Estimates for ideal, clean interfaces

## tetragonal Gd2BiO2(001)/cubic Mo3Ga(110) interface
surrogate r2SCAN+rVV10 results
work of separation: 3.4 J/m²

## Cmcm LaRh(010) on P6422 TaSi2(10-10)
surrogate r2SCAN+rVV10 results
work of separation: 2.76 J/m²

## orthorhombic RuB2(100)/cubic Li3Sb(111) interface
surrogate r2SCAN+rVV10 results
remark: this method failed a lab check: work of separation
work of separation: 1.67 J/m²

## Cmcm SrSn(010) on Pm-3n Nb3Ge(110)
surrogate r2SCAN+rVV10 results
work of separation: 1.54 J/m²

## Pm-3m NiAl(110) on P63/mmc AgCoO2(10-10)
surrogate r2SCAN+rVV10 results
remark: this method failed a lab check: work of separation
work of separation: 2.2 J/m²

## Re(0001) bonded to TaN(10−10) (tungsten carbide type)
surrogate r2SCAN+rVV10 results
remark: this method has passed no lab check, and failed one on pairs that react
work of separation: 3.15 J/m²

## orthorhombic Ni2Ge(100)/tetragonal TiGa3(112) interface
surrogate r2SCAN+rVV10 results
work of separation: 2.7 J/m²

## orthorhombic Mo2C(010)/trigonal HfTe2(0001) interface
surrogate r2SCAN+rVV10 results
work of separation: 1.47 J/m²

## Fm-3m YP(100) on I4/mmm Pt2Si(101)
surrogate r2SCAN+rVV10 results
work of separation: 1.9 J/m²

## orthorhombic Zr3AlN(010)/rhombohedral SrCN2(01-12) interface
surrogate r2SCAN+rVV10 results
remark: this method failed a lab check: work of separation
work of separation: 1.19 J/m²

## tetragonal TaAs(001)/orthorhombic RuP2(010) interface
surrogate r2SCAN+rVV10 results
remark: this method failed a lab check: work of separation
work of separation: 3.79 J/m²

## tetragonal Pt3Ge(101)/cubic RbBr(110) interface
surrogate r2SCAN+rVV10 results
remark: this method failed a lab check: work of separation
work of separation: 0.53 J/m²

## Fe(110) bonded to rhombohedral MoB2-structured MoB2(01−12)
surrogate r2SCAN+rVV10 results
remark: this method has passed no lab check, and failed one on pairs that react
work of separation: 4.13 J/m²

## cubic RbI(110)/rhombohedral Cs2O(0001) interface
surrogate r2SCAN+rVV10 results
work of separation: 0.18 J/m²

## Pm-3n V3Si(110) on Fm-3m Pt(111)
surrogate r2SCAN+rVV10 results
work of separation: 6.05 J/m²

## Sb(0001) on MgF2(110) (rutile structure)
surrogate r2SCAN+rVV10 results
remark: this method failed a lab check: a work of adhesion's change between two substrates
work of separation: 0.25 J/m²

## cubic LaRu2(110)/triclinic HfZrO4(001) [baddeleyite (001)] interface
surrogate r2SCAN+rVV10 results
remark: this method failed a lab check: work of separation
work of separation: 2.06 J/m²

## orthorhombic CrB(111)/cubic CaF2(111) interface
surrogate r2SCAN+rVV10 results
remark: this method failed a lab check: work of separation
work of separation: 0.54 J/m²

## cubic NiSi2(111)/orthorhombic Rb2Se3(110) interface
surrogate r2SCAN+rVV10 results
remark: this method failed a lab check: work of separation
work of separation: 0.6 J/m²

## cubic SrTl(100)/rhombohedral GaGeTe(0001) interface
surrogate r2SCAN+rVV10 results
remark: this method failed a lab check: work of separation
work of separation: 0.92 J/m²

## Pm-3m Ni3Si(111) on P63/mmc CuS(0001)
surrogate r2SCAN+rVV10 results
work of separation: 1.99 J/m²

## tetragonal NbP(101)/rhombohedral RbHoO2(0001) interface
surrogate r2SCAN+rVV10 results
remark: this method failed a lab check: work of separation
work of separation: 0.63 J/m²

## cubic NbN(100)/hexagonal AuSn(10-11) interface
surrogate r2SCAN+rVV10 results
work of separation: 1.56 J/m²

## Pmc21 InGaN2(010) [wurtzite (10-10)] on P63/mmc WSe2(0001)
surrogate r2SCAN+rVV10 results
work of separation: 0.64 J/m²